A fitted model's guesses for real and hypothetical materials (not first-principles results):

compound & symmetry & functional & refractive index at 589 nm \\
\hline
monoclinic AcINiO6 & C2, monoclinic & ML-r²SCAN shifted to the HSE06 gap & 1.9 \\